# A fitted model's guesses for materials that may not exist

formula, theory, remark, formation energy [eV/atom]
non-crystalline Bi-Nb-Ti-O (cation ratio Bi:Nb:Ti = 66:29:5), ML-r2SCAN+rVV10, a learned potential made the glass, -2.00
non-crystalline Sr-Nb-B-O (cation ratio Sr:Nb:B = 69:21:10), ML-r2SCAN+rVV10, a learned potential made the glass, -3.08
"non-crystalline selenium-hydrogen (33 at.% Se and 67 at.% H, ρ = 2.019 g/cm³)", ML-r2SCAN+rVV10, a learned potential made the glass, -0.08
non-crystalline Hf-Al-Ta-O (cation ratio Hf:Al:Ta = 55:38:7), ML-r2SCAN+rVV10, a learned potential made the glass, -3.51
amorphous Ge6Sb8Te77Se9, ML-r2SCAN+rVV10, a learned potential made the glass, 0.07
non-crystalline Al42.5B3.2O26.1N28.3, ML-r2SCAN+rVV10, a learned potential made the glass, -2.15
non-crystalline Si19.5Ti17.3O42.3N20.9, ML-r2SCAN+rVV10, a learned potential made the glass, -2.43
amorphous Si70Ca30 oxide, ML-r2SCAN+rVV10, a learned potential made the glass, -3.10
"amorphous manganese-iridium-boron (41 at.% Mn, 26 at.% Ir and 33 at.% B)", ML-DFT-r2SCAN, a learned potential made the glass, -0.18
amorphous N at 2.869 g/cm³, ML-r2SCAN+rVV10, a learned potential made the glass, -0.01
"non-crystalline titanium-germanium-tellurium-sulfur (16 at.% Ti, 15 at.% Ge, 23 at.% Te and 46 at.% S)", ML-r2SCAN+rVV10, a learned potential made the glass, -0.52
non-crystalline Ta-Zn-Ti-Ge-O (cation ratio Ta:Zn:Ti:Ge = 50:21:18:11), ML-r2SCAN+rVV10, a learned potential made the glass, -2.74
"non-crystalline indium-tellurium-selenium-sulfur (26 at.% In, 41 at.% Te, 6 at.% Se and 27 at.% S)", ML-r2SCAN+rVV10, a learned potential made the glass, -0.30
non-crystalline Ga-Zn-Hf-O (cation ratio Ga:Zn:Hf = 69:21:10), ML-r2SCAN+rVV10, a learned potential made the glass, -2.14
amorphous Fe63Sc37 oxynitride with 41% N, ML-r2SCAN+rVV10, a learned potential made the glass, -1.88
amorphous Ge35Hf34Zr17Ta14 oxide, ML-r2SCAN+rVV10, a learned potential made the glass, -2.89